Estimated by a model fitted to DFT

surrogate HSE06 gives the nearest-neighbour configuration of the Si_Al substitutional defect and a single Si atom replacing Al in α-Al2O3 (R-3c) an equilibrium binding energy at the conduction band's bottom of 0.21 eV.
ML-estimated HSE06 predicts that Zn on C's site next to interstitial O in 4H-SiC (P63mc) has a binding energy of the pair in charge state 0 of 1.6 eV.